Estimates, from a fitted model

For each compound: ML-estimated characteristic Debye temperature [K]; ML-estimated average atomic volume [Å³]; ML-estimated total thermal conductivity [W m⁻¹ K⁻¹]; ML-estimated bulk modulus [gigapascals]
Li0.88Sb3O1.58I2.42 | 162, 28.4, 0.81, 23.8
Al3NdO12Ru4 (Im-3) | 558, 10.05, 4.61, 218
Ba0.7Eu0.3O | 295, 19.50, 1.60, 81
LiV3 (Pm-3n) | 393, 14.14, 17.3, 116
TaAl2 | 417, 16.05, 22.4, 152
In6O12SrZr | 426, 12.84, 2.81, 171
Al2Be3Ge6O18 | 602, 12.03, 7.6, 154
Mn2.54Pt5.46 | 293, 14.79, 49.4, 206
sodium bromite (Imm2) | 236, 16.32, 1.68, 24.7
Fe0.91Bi0.09 | 347, 13.10, 13.8, 127
Co2GeNb (Fm-3m) | 355, 13.01, 15.7, 203
As10Ni4Sn | 328, 17.37, 15.9, 116
PrSc3S6 | 361, 21.0, 1.77, 83
Mn2S (Fd-3m) | 399, 13.84, 3.45, 91
Pd2SbSc | 236, 17.35, 11.9, 121
Nb2OW | 376, 14.26, 32.4, 258
Ag5Sc | 251, 17.60, 69, 99
GeInTb | 246, 22.9, 14.6, 69
B8Fe3N7 | 834, 7.92, 20.0, 197
Rh2Zr (Fd-3m) | 330, 16.01, 12.9, 205
La3NaS6 | 269, 23.7, 1.27, 60
Cr3Rh (Pm-3n) | 463, 12.74, 9.3, 196
V2.7Ta0.3Os (Pm-3n) | 425, 13.98, 25.7, 256
Sr3PtRuO6 | 355, 13.89, 2.10, 128